Machine-learning estimates for known or invented materials (not first-principles results):

## Cd2ZnS3 (Cc, no. 9), Zn-on-S antisite
ML-DFT-HSE06 results
remark: further charges may be stable
(0/−) level relative to the valence band maximum: 2.54 eV

## La3IrSi3 (C2/m, no. 12)
ML-DFT-r2SCAN results
formation energy from the elements: -0.87 eV per atom

## Hf2SiN4 (I-42d, no. 122), neutral N-site vacancy, μ_N at the N-rich limit
ML-DFT-r2SCAN results
E_form: 3.68 eV

## a-SiO2/a-HfO2 (oxide layer: 50% Pm + 50% Y, 10.9×10¹⁴ cations/cm²)
ML-DFT-r2SCAN results
remark: a learned potential made the glass; this method failed a lab check; the HfO2 is largely crystalline
ΔV_T: -0.484 V

## hafnium trialuminide–aluminum nitride (10-10) interface
ML-DFT-r2SCAN results
interface energy per unit area: 2.10 J/m²

## (SiO2)0.734(Al2O3)0.152(K2O)0.114 glass
ML-r²SCAN with HSE06's shift results
remark: a learned potential made the glass; this method failed a lab check
predicted Tauc bandgap E_g: 6.47 eV

## crystalline HfTiN2/hafnium silicate interface
ML-DFT-r2SCAN results
remark: a learned potential made the glass; this method failed a lab check
metal gate effective work function: 3.80 eV

## Sr2AgIn4Ga3 (P4/mmm, no. 123), (101) surface plane
an ML model of the study of adsorption in HSE06 (starting from r²SCAN+rVV10's structures) results
HSE06 ΔE_ads(S): -1.53 eV

## Sr7Pb2Be6Ti8O31 (C2, no. 5)
ML-DFT-HSE06 results
predicted bandgap energy: 3.53 eV

## BiSmSnO2 (Pca21, no. 29)
ML-r²SCAN+rVV10 results
remark: 4f levels left out
predicted bandgap energy: 0.00 eV

## PaPuTe4 (P4/mmm)
ML-DFT-HSE06 results
predicted bandgap energy: 0.00 eV

## silver, dilute S dopant
ML-DFT-r2SCAN results
solution energy referenced to the solute's elemental chemical potential: 0.40 eV